* GdNa3P2 (space group I4/m): ML-r2SCAN conduction-band effective mass along c 0.60 m_0
* HgPdBr6 (space group P-31c): ML-r2SCAN+rVV10 conduction-band effective mass along c 1.95 m_0
* MnCaF4 (space group I41/amd): ML-r2SCAN+U conduction-band effective mass along c 0.60 m_0
* Sr2CaNa3Sb2As (space group Amm2): ML-r2SCAN+rVV10 conduction-band effective mass along c 0.45 m_0
* KGdMnO3F2 (space group Fddd): ML-r2SCAN conduction-band effective mass along c 3.9 m_0
* Al7Te10 (space group R32): ML-r2SCAN+rVV10 conduction-band effective mass along c 1.24 m_0
* Cu2EuBaSe2I2 (space group P-1): ML-r2SCAN conduction-band effective mass along c 0.58 m_0
* Nb9Po3SeI24 (space group I-4): ML-r2SCAN+rVV10 conduction-band effective mass along c 2.46 m_0
* BaCu2O4 (space group Pmma): ML-r2SCAN conduction-band effective mass along c 3.0 m_0
* MgCaSrS3 (space group Cmcm): ML-r2SCAN conduction-band effective mass along c 0.81 m_0
* Cs6NaGd2Ta3O12 (space group Cm): ML-r2SCAN conduction-band effective mass along c 1.35 m_0
* thulium borate (TmBO3) (space group Pnma): ML-r2SCAN conduction-band effective mass along c 0.84 m_0
* TcTl5O4F2 (space group Amm2): ML-r2SCAN conduction-band effective mass along c 1.49 m_0
* I3H10Cl2N2Pd (space group Pbcm): ML-r2SCAN+rVV10 conduction-band effective mass along c 0.45 m_0
* AgGdBaS3 (space group Cmcm): ML-r2SCAN+rVV10 conduction-band effective mass along c 1.36 m_0
* Ir4CuSe4I (space group Cmce): ML-r2SCAN+rVV10 conduction-band effective mass along c 1.13 m_0
* ReCs2Br2I4 (space group P-6m2): ML-r2SCAN+rVV10 conduction-band effective mass along c 2.11 m_0
* SnSr2Te2Se2 (space group P21/m): ML-r2SCAN+rVV10 conduction-band effective mass along c 0.284 m_0
* Mg6NO10H7F4 (space group P21): ML-r2SCAN+rVV10 conduction-band effective mass along c 14.9 m_0
* KVTeAsRhO10 (space group P312): ML-r2SCAN conduction-band effective mass along c 26.9 m_0
* Ga12NpThTe16 (space group P63/mmc): ML-r2SCAN conduction-band effective mass along c 0.69 m_0
* EuMnBr4 (space group Pmmm): ML-r2SCAN+rVV10 conduction-band effective mass along c 1.50 m_0
* MnScRhO4 (space group P4122): ML-r2SCAN+U conduction-band effective mass along c 1.93 m_0
* RbLi6Lu2O6F (space group Pnma): ML-r2SCAN conduction-band effective mass along c 0.72 m_0
* Sr4SbAsO (space group Cmcm): ML-r2SCAN+rVV10 conduction-band effective mass along c 0.46 m_0
* Hg7Ag7In8Nb2F53 (space group R-3): ML-r2SCAN conduction-band effective mass along c 0.70 m_0
* C22H26N4O4 (space group P-1): ML-r2SCAN conduction-band effective mass along c 4.0 m_0
* Zn2In2Se3Sn (space group C2): ML-r2SCAN conduction-band effective mass along c 0.088 m_0
* TaScSi2O8 (space group I-4m2): ML-r2SCAN conduction-band effective mass along c 3.8 m_0
* TlPbNpS3 (space group Cmcm): ML-r2SCAN+rVV10 conduction-band effective mass along c 1.42 m_0
* CuBe3GaO5 (space group P3m1): ML-r2SCAN conduction-band effective mass along c 0.87 m_0
* Ga5AlB6O18 (space group P-3): ML-r2SCAN conduction-band effective mass along c 0.55 m_0